Within ML-r2SCAN+rVV10, Pnma Sr3GeO(010) on Pm-3m Cu3Au(110), fit 4 (remark: this method failed a lab check) is found to have a work of separation per unit area of 1.84 J m-2. A (1 0 0)-oriented surface of La$_{3}$GaBr$_{3}$ (Pm$\bar{3}$m, cubic) was studied in ML-r2SCAN+rVV10, where its surface energy γ equals 0.54 J m-2. amorphous Ge$_{57}$As$_{24}$Te$_{19}$ was studied in an ML model of a learned potential, where its mass density equals 5.08 g cm⁻³. TlVW$_{2}$O$_{8}$ (P$\bar{3}$m1, trigonal) was studied in ML-r2SCAN meta-GGA (remark: without LO-TO splitting), where its highest-frequency Γ mode without LO–TO splitting equals 1020 cm^-1. Within ML-PBE0, Ba$_{2}$GaNbO$_{6}$ (C2, monoclinic) is found to have an ε(0) of 30.8. K(110) deposited on PbWO$_{4}$(101) was studied in ML-r2SCAN+rVV10 with HSE06 band edges, where its electron barrier height equals 0.59 eV. Na$_{3}$Eu(HfO$_{3}$)$_{3}$ (Ama2, orthorhombic) was studied in ML-r2SCAN and HSE06, where its ε(0) equals 21.3. the Be(0001) (P6$_{3}$/mmc)/BaAl$_{2}$O$_{4}$(0001) (P6$_{3}$22) interface was studied in ML-r2SCAN+rVV10 with HSE06 band edges (remark: this method failed a lab check), where its electron barrier height equals 1.69 eV.